Estimates for ideal, clean interfaces

At the surrogate r2SCAN+rVV10 level, rhombohedral HgIn (01-12) on L12 ScRh3 (111) shows an ideal work of separation (W_sep) of 2.65 J/m².
According to surrogate r2SCAN+rVV10, the Al (001)–MoB2 (01−12) interface (remark: this method has passed no lab check, and failed one on pairs that react) has a separation work of 3.28 J/m².
According to surrogate r2SCAN+rVV10, hexagonal Cr2AlC (0001) on tetragonal TiAl3 (101) has an ideal work of separation (W_sep) of 4.35 J/m².
According to surrogate r2SCAN+rVV10, cubic CoSi2 (111) on cubic V3Si (111) has an ideal work of separation (W_sep) of 5.05 J/m².
At the surrogate r2SCAN+rVV10 level, cubic NaF (100) on cubic LuNiSb (100) shows an ideal work of separation (W_sep) of 0.54 J/m².
At the surrogate r2SCAN+rVV10 level, ε-Cu15Si4 (100) on tetragonal ThOTe (001) (remark: this method failed a lab check: work of separation) shows an ideal work of separation (W_sep) of 0.8 J/m².
According to surrogate r2SCAN+rVV10, cubic CeO2 (110) on half-Heusler ThNiSn (110) has an ideal work of separation (W_sep) of 1.79 J/m².
According to surrogate r2SCAN+rVV10, the CuPd (110)–V2C (110) interface (remark: this method has passed no lab check, and failed one on pairs that react) has a separation work of 3.93 J/m².
According to surrogate r2SCAN+rVV10, the Pt (001)–CoSi2 (110) interface (remark: this method has passed no lab check, and failed one on pairs that react) has a separation work of 4.75 J/m².
At the surrogate r2SCAN+rVV10 level, tetragonal NbAs (101) on FeB-type TiB (001) shows an ideal work of separation (W_sep) of 4.32 J/m².
At the surrogate r2SCAN+rVV10 level, body-centered cubic Mo (110) on cubic AgBr (111) (remark: this method failed a lab check: work of separation) shows an ideal work of separation (W_sep) of 1.65 J/m².
At the surrogate r2SCAN+rVV10 level, cubic Na2S (110) on cubic SiGe (110) shows an ideal work of separation (W_sep) of 0.93 J/m².